| Compound | Symmetry | System | Theory | Remark | Result |
|---|---|---|---|---|---|
| Rb2PbTe3O12 | P-1 | - | ML-r2SCAN | - | mean electron mass 0.46 m_e |
| yttrium oxide fluoride | R$\bar{3}$m, rhombohedral | substitutional Ca on the Y site, under the most favorable growth conditions for the defect | ML-r2SCAN with HSE06 band edges | further charges may be stable | formation energy with Fermi level in mid gap -0.19 eV |
| P63/mmc NiAs(10-10) on Pnma MgB4(001) | - | - | ML-r2SCAN+rVV10 with HSE06 band edges | this method failed a lab check | electron barrier 0.88 eV |
| Cu$_2$UO$_5$ | C2/m, monoclinic | - | ML-HSE06 | without LO-TO splitting | top optical phonon 817 cm-1 |
| CrSb$_3$(PO$_4$)$_6$ | R3, rhombohedral | - | ML-HSE06 | - | estimated band gap 4.15 eV |
| BiGeSe$_4$ | P2$_1$/c, monoclinic | - | ML-r2SCAN+rVV10 | - | estimated band gap 1.16 eV |
| a-W$_{12.6}$Hf$_{9.2}$Y$_{8.9}$O$_{69.4}$ | - | - | ML-r2SCAN+rVV10 | a learned potential made the glass | density 6.72 g/cm³ |
| Y$_3$Rh$_2$Sn(001) | P4/mmm, tetragonal | - | ML-LDA | - | work function 4.42 eV |
| Rb$_2$O(111)/SnO$_2$(100), lattice match 2 | - | - | ML-r2SCAN+rVV10 | this method failed a lab check | work of separation 0.68 J/m² |
| PbZn$_6$Pd$_7$F$_{42}$ | R$\bar{3}$, rhombohedral | F vacancy diffusion, ion charge: -1, path: the easiest | ML-r2SCAN on a learned potential's paths | - | migration barrier 0.89 eV |
| NbB2 on AlN(000-1) | - | - | ML-r2SCAN | - | interface energy 1.79 J/m² |
| In$_{0.125}$Al$_{0.1875}$Ga$_{0.6875}$N/In$_{0.375}$Al$_{0.5}$Ga$_{0.125}$N interface (substrate: GaN(0001)) | - | - | ML-HSE06 + spin-orbit coupling | this method failed a lab check | electron barrier from the first layer into the second -0.35 eV |
| NbPd$_9$Zn$_2$ | P4/mmm, tetragonal | - | ML-r2SCAN | - | bulk modulus 182 GPa |
| EuCo5P3 | Cmcm | Co and P on each other's sites, charge: 0 | ML-r2SCAN | - | energy to exchange two nearby atoms 2.69 eV |
| V$_3$Mn$_3$C$_4$(11$\bar{3}$) | C2/m, monoclinic | - | ML-r2SCAN | - | work function 4.27 eV |
| AlAgCs2As2 | P4_2/m | - | ML-r2SCAN+rVV10 | - | estimated band gap 1.32 eV |
| KMgF$_3$(100)/cubic GaN(110) | - | - | ML-r2SCAN+rVV10 | this method failed a lab check | work of separation 1.08 J/m² |
| amorphous SiO$_2$/HfO$_2$ with a mixed-oxide dipole layer (75% Ce, 25% P) | - | - | ML-r2SCAN | a learned potential made the glass; this method failed a lab check; the HfO2 is largely crystalline | threshold shift -0.562 V |
| amorphous Al37Sn8S30Te25 | - | - | ML-r2SCAN | a learned potential made the glass | static dielectric constant 13.6 |
| ordered Mg$_{0.125}$Zn$_{0.875}$AlIO$_6$ | P$\bar{3}$1c, trigonal | - | ML-r2SCAN | without LO-TO splitting | top optical phonon 830 cm-1 |
| a-Ti$_{16.8}$Zr$_{13}$Ca$_{5.3}$O$_{64.9}$ | - | - | ML-r2SCAN+rVV10 | a learned potential made the glass | Young's modulus 119 GPa |
| Sb in Ni at 800 K | - | - | ML-r2SCAN | - | free energy of segregation to grain boundaries -0.72 eV |
| crystalline NbAlN2 on amorphous HfO2 with 2 O/nm² between them | - | - | ML-r2SCAN | a learned potential made the glass | unrelaxed work of separation 4.08 J/m² |
| β-(Al$_x$Ga$_{1-x}$)$_2$O$_3$ (x = 0.75)/β-(Al$_x$Ga$_{1-x}$)$_2$O$_3$ (x = 0.375) interface (substrate: β-AlGaO$_3$($\bar{2}$01)) | - | - | an ML model of a dielectric-dependent hybrid + spin-orbit coupling | this method failed a lab check | electron barrier from the first layer into the second -0.67 eV |
| VCrP$_2$ | P$\bar{3}$m1, trigonal | - | ML-r2SCAN | - | estimated band gap 0.00 eV |
| VPt/InAs(001) metal-semiconductor junction | - | - | ML-r2SCAN with HSE06 band edges | this method failed a lab check | electron barrier -0.28 eV |
| P42/mnm MgSb2O6(100) on Pnma Sb2Se3(100) | - | - | ML-r2SCAN+rVV10 | this method failed a lab check | work of separation 0.52 J/m² |
| CaS(100)/MgWO$_4$(110) | - | - | ML-r2SCAN+rVV10 | this method failed a lab check | work of separation 0.58 J/m² |
| As$_3$Te$_4$(0001) | R$\bar{3}$m, rhombohedral | - | ML-RPBE | - | adsorption energy of CO by RPBE 0.04 eV |
| CoIr$_2$PtSi(103) | P4/nmm, tetragonal | - | ML-r2SCAN | - | surface energy 2.08 J/m2 |
| a-Hf$_{13.9}$Si$_{12.5}$Al$_{8.3}$O$_{65.3}$ | - | - | ML-r2SCAN+rVV10 | a learned potential made the glass | density 5.40 g/cm³ |
| β-Al$_x$In$_{1-x}$GaO$_3$ (x = 0.5)/β-(In$_x$Ga$_{1-x}$)$_2$O$_3$ (x = 0.25) interface (substrate: β-In$_{0.25}$Ga$_{1.75}$O$_3$(001)) | - | - | an ML model of a dielectric-dependent hybrid + spin-orbit coupling | this method failed a lab check | hole barrier from the first layer into the second 0.10 eV |